At the ML-r²SCAN level, As3 La8 P3 S1 in R3̄m, no. 166 shows a free-carrier plasma frequency of 2.6 eV.
At the ML-r²SCAN with HSE06 band edges level, WIr on AlN(0001) (remark: this method failed a lab check) shows a Schottky barrier height for electrons of 3.1 eV.
According to an ML model of the study of adsorption in HSE06+D4 (starting from r²SCAN+rVV10's structures), the (001) surface of Ti1 Zr1 in P4/nmm, no. 129 has a S adsorption energy (HSE06+D4) of -3.9 eV.
According to ML-r²SCAN+U, with HSE06's ε∞, Mn1 Ni2 O8 Ti2 in Pmn2₁, no. 31 has a static εr of 18.
According to ML-r²SCAN, Ba4O3(OH)2 in P-3m1 has a static εr of 24.
According to ML-r²SCAN+rVV10, the hexagonal C (0001)/BaNb₄O₆ (001) interface (remark: this method failed a lab check) has a work of separation of 0.7 J m⁻².
According to ML-r²SCAN+rVV10, the (010) surface of Na3(OH)O in P21/c has an IP of 3.0 eV.
At the ML-r²SCAN+rVV10 level, 58.6ZnO·36.6TiO₂·4.7Y₂O₃ glass (remark: a learned potential made the glass) shows an elastic modulus of 104 GPa.
At the ML-r²SCAN+rVV10 with HSE06 band edges level, AgSbF₆ (100) deposited on BaWO₄ (001) shows a VBM of AgSbF₆ relative to BaWO₄ of -0.1 eV.
According to ML-r²SCAN, the neutral O vacancy (VO) in O3 Sb2 in Iba2, no. 45 (oxygen-rich environment) has an energy of formation of 3.3 eV.
At the ML-r²SCAN+rVV10 with HSE06 band edges level, arsenene monolayer on a NbN (100) electrode (remark: this method failed a lab check) shows a Schottky barrier height for electrons of 0.3 eV.
According to ML-r²SCAN+rVV10 with HSE06 band edges, P-4m2 InGaP2(112) [zincblende (110)] on P63/mmc MoTe2(0001) has a VBM of InGaP₂ relative to MoTe₂ of -0.3 eV.
At the ML-r²SCAN+rVV10 with HSE06 band edges level, CuAl (001)/Cs₂Se₃ (010) (remark: this method failed a lab check) shows a Schottky barrier height for electrons of 0.4 eV.
At the ML-r²SCAN+rVV10 level, C₁₆H₂₂N₈O in C2, no. 5 shows a hole effective mass of 9 m_0.
According to ML-HSE, the (10-1) surface of Sn3VF6 in P21/c (from the bulk band edges) has an IP of 4.5 eV.
According to ML-r²SCAN, Rh1 Sb2 Ti5 in I4/mcm, no. 140 has a bulk modulus of 129 GPa.
According to ML-r²SCAN, F18 Nb6 Rb2 Zn1 in R3̄, no. 148 has a predicted bandgap energy of 1.6 eV.
According to ML-r²SCAN, Bi1 In7 Lu1 O46 Pr7 Pu7 in Pc, no. 7 has an average electron effective mass of 16 m_0.
At the ML-r²SCAN with HSE06 band edges level, Cl vacancy in Ba(OH)Cl in Pnma (in the growth that favours it most) (remark: further charges may be stable) shows a ΔHf (EF = E_VBM + Eg/2) of 0.1 eV.
According to ML-r²SCAN+rVV10 with HSE06 band edges, Ni(111) on PbF2(111) (fluorite structure) has a Schottky barrier height for electrons of 2.4 eV.
According to ML-r²SCAN+rVV10, Be1 Fr2 Ge1 Te4 in Fddd, no. 70 (temperature: 300) has a κL (avg., isotopically pure, 300 K, r2SCAN-BTE) of 0.4 W m-1 K-1.
At the ML-r²SCAN level, the (201) surface of Co1 Se1 Te1 in P2₁3, no. 198 shows a vacuum work function of 4.9 eV.
According to ML-BEEF-vdW, on RPBE's structures, the (010) surface of Ti4SiC2 in Cmcm has an energy of adsorption Ead of sulfur at the BEEF-vdW level of -3.0 eV.
At the ML-r²SCAN level, Ca2 Nb1 Sb3 V3 in P3m1, no. 156 shows a free-carrier plasma frequency of 1.6 eV.
At the ML model of the study of a defect (r²SCAN, against HSE06's band edges, with one trapped carrier's self-interaction removed) level, H in an interstitial position (Hᵢ) in Ge1 O2 in Pbca, no. 61 (remark: further charges may be stable) shows a defect formation energy for a midgap Fermi level, minimized over the allowed atomic chemical potentials of -0.1 eV.
At the ML-r²SCAN+U level, Co2 F7 Tl3 in C2, no. 5 shows a ΔEf of -2.1 eV/atom.
At the ML-r²SCAN+rVV10 level, bilayer 1T-WS2 (remark: this method failed a lab check) shows a work of separation of 0.35 J m⁻².
At the ML-r²SCAN level, 37Al₂O₃·47.9GeO₂·15.1ZrO₂ glass (remark: a learned potential made the glass) shows a static relative permittivity of 10.
According to ML-r²SCAN, Gd3AgPS7 in P63 (remark: without LO-TO splitting) has a highest-frequency Γ mode without LO–TO splitting of 530 cm-1.
According to ML-r²SCAN with HSE06 band edges, a Sb-for-Te substitution (SbTe) in O2 Te1 in P2₁2₁2₁, no. 19 (under the most favorable growth conditions for the defect) (remark: further charges may be stable) has a ΔHf (EF = E_VBM + Eg/2) of 0.5 eV.
At the ML-r²SCAN+rVV10 with HSE06 band edges level, a Mg-for-Cu substitution (MgCu) in Cu2 Ga1 In1 Se2 Te2 in C2, no. 5 (under the most favorable growth conditions for the defect) (remark: further charges may be stable) shows a ΔHf (EF = E_VBM + Eg/2) of 0.6 eV.
According to ML-r²SCAN+rVV10, KSb2F12 in P-1 (remark: without LO-TO splitting) has a highest-frequency Γ mode without LO–TO splitting of 700 cm-1.